Approximate values: calculated results with some random noise added.

At the approximate DFT-r2SCAN level, the E$_b$ (Mg$_\text{Ga}$′ + v$_\text{N}^{•••}$ -> (Mg$_\text{Ga}$–v$_\text{N}$)$^{••}$, > 0 is attractive) for a defect pair of a magnesium-on-gallium substitution and a missing nitrogen atom (Mg$_\text{Ga}$–v$_\text{N}$) in gallium(III) nitride (GaN) is 1.4 eV.
Entry for a defect pair of a nitrogen-on-oxygen substitution and a tantalum-on-hafnium substitution (N$_\text{O}$–Ta$_\text{Hf}$) in monoclinic hafnium dioxide (P2$_1$/c) (remark: the host may rearrange around N_O–Ta_Hf(+5)): approximate PBE0 E$_b$ (N$_\text{O}^{••••}$ + Ta$_\text{Hf}^{•}$ -> (N$_\text{O}$–Ta$_\text{Hf}$)$^{•••••}$, > 0 is attractive) = -1.06 eV.
According to approximate DFT-HSE06, the E$_b$ (Sr$_\text{Hf}$′′ + Sr$_\text{Hf}$′′ -> (Sr$_\text{Hf}$–Sr$_\text{Hf}$)′′′′, > 0 is attractive) for a defect pair of a strontium-on-hafnium substitution and a strontium-on-hafnium substitution (Sr$_\text{Hf}$–Sr$_\text{Hf}$) in monoclinic hafnium dioxide (P2$_1$/c) equals -0.76 eV.
Estimated E$_b$ (Cu$_\text{Zn}^{×}$ + Ga$_\text{Zn}^{•}$ -> (Cu$_\text{Zn}$–Ga$_\text{Zn}$)$^{•}$, > 0 is attractive) for Cu on Zn's site next to Ga on Zn's site in wurtzite ZnO (P63mc) (approximate PBE0): 0.02 eV.
If you need the E$_b$ (C$_\text{O}^{••••}$ + Mg$_\text{Hf}$′′ -> (C$_\text{O}$–Mg$_\text{Hf}$)$^{••}$, > 0 is attractive) for a defect pair of a carbon-on-oxygen substitution and a magnesium-on-hafnium substitution (C$_\text{O}$–Mg$_\text{Hf}$) in o-hafnium dioxide (Pca2$_1$) (remark: the host may rearrange around C_O(+4)), approximate DFT-HSE06 gives about 2.84 eV.
Q: What is the approximate DFT-r2SCAN E$_b$ (C$_\text{Si}^{×}$ + N$_\text{i}$′ -> (C$_\text{Si}$–N$_\text{i}$)′, > 0 is attractive) for C on Si's site next to interstitial N in 4H-SiC (P63mc) (remark: C_Si–N_i(-1) can rearrange into a lower defect; C_Si–N_i can rearrange into a lower defect; N_i can rearrange into a lower defect)? A: 1.22 eV.
Turning to a defect pair of an indium-on-hafnium substitution and a titanium-on-hafnium substitution (In$_\text{Hf}$–Ti$_\text{Hf}$) in monoclinic hafnium dioxide (P2$_1$/c) (remark: the host may rearrange around In_Hf–Ti_Hf(+1); the host may rearrange around In_Hf(+1)), the approximate DFT-HSE06 E$_b$ (In$_\text{Hf}^{•}$ + Ti$_\text{Hf}^{×}$ -> (In$_\text{Hf}$–Ti$_\text{Hf}$)$^{•}$, > 0 is attractive) amounts to 0.3 eV.
The approximate DFT-HSE06 number for the E$_b$ (Zr$_\text{Ga}^{•}$ + Zr$_\text{Ga}^{•}$ -> (Zr$_\text{Ga}$–Zr$_\text{Ga}$)$^{••}$, > 0 is attractive) of a defect pair of a zirconium-on-gallium substitution and a zirconium-on-gallium substitution (Zr$_\text{Ga}$–Zr$_\text{Ga}$) in beta-gallia is about -0.6 eV.
The predicted E$_b$ (Sb$_\text{Si}^{•}$ + Sn$_\text{Si}^{×}$ -> (Sb$_\text{Si}$–Sn$_\text{Si}$)$^{•}$, > 0 is attractive) for a defect pair of a substitutional antimony atom and a substitutional tin atom (Sb$_\text{Si}$–Sn$_\text{Si}$) in elemental silicon (Si), using approximate DFT-HSE06, is 0.59 eV.
For a system consisting of a defect pair of a substitutional germanium atom and a substitutional tin atom (Ge$_\text{Si}$–Sn$_\text{Si}$) in elemental silicon (Si), the approximate DFT-r2SCAN E$_b$ (Ge$_\text{Si}^{×}$ + Sn$_\text{Si}^{×}$ -> (Ge$_\text{Si}$–Sn$_\text{Si}$)$^{×}$, > 0 is attractive) is about -0.34 eV.
Approximate DFT-HSE06 | a defect pair of a zinc-on-tin substitution and a missing oxygen atom (Zn$_\text{Sn}$–v$_\text{O}$) in rutile stannic oxide | E$_b$ (Zn$_\text{Sn}$′ + v$_\text{O}^{••}$ -> (Zn$_\text{Sn}$–v$_\text{O}$)$^{•}$, > 0 is attractive) | 2.02 eV
For a defect pair of a nitrogen-on-oxygen substitution and a silicon-on-hafnium substitution (N$_\text{O}$–Si$_\text{Hf}$) in baddeleyite-type hafnium dioxide (remark: N_O–Si_Hf(+4) has rearranged away from the named sites), we find the approximate DFT-r2SCAN E$_b$ (N$_\text{O}^{••••}$ + Si$_\text{Hf}^{×}$ -> (N$_\text{O}$–Si$_\text{Hf}$)$^{••••}$, > 0 is attractive) to be 2.10 eV.
The entry for a defect pair of a carbon-on-oxygen substitution and a nitrogen-on-oxygen substitution (C$_\text{O}$–N$_\text{O}$) in α-aluminium oxide (R-3c) records the approximate PBE0 E$_b$ (C$_\text{O}$′′ + N$_\text{O}$′ -> (C$_\text{O}$–N$_\text{O}$)′′′, > 0 is attractive) as 0.0 eV.
In approximate DFT-HSE06, the E$_b$ (E$_F$ at the VBM, > 0 is attractive) associated with a defect pair of a silicon-on-aluminum substitution and a zinc-on-aluminum substitution (Si$_\text{Al}$–Zn$_\text{Al}$) in aluminium nitride (AlN) is -0.01 eV.
